Predictions of a model fitted to DFT for materials that may not exist (not first-principles results).

ML-r2SCAN with HSE06 band edges run on SrSi/CdS(10-10) Schottky junction (remark: this method failed a lab check) finished: Schottky barrier height for electrons = -0.23 eV
ML-r2SCAN with HSE06 band edges run on PdAs2 on Ge(001) (remark: this method failed a lab check) finished: Schottky barrier height for electrons = 0.65 eV